Surrogate-model predictions:

* orthorhombic Sn3SrTe4 (Cmmm): ML-DFT (r2SCAN) ε_elec from r2SCAN 23.6
* amorphous Ta17Ga83: ML-r2SCAN+rVV10 (remark: a learned potential made the glass) dens. 8.21 g cm⁻³
* monolayer Bi2Se3 on IrTe2: ML-r2SCAN+rVV10 with HSE06 band edges (remark: this method failed a lab check) Ec − EF at the interface -0.40 eV
* tetragonal Mg3La4Sb8 (I-42m): ML-r2SCAN+rVV10 bulk elastic modulus 56 GPa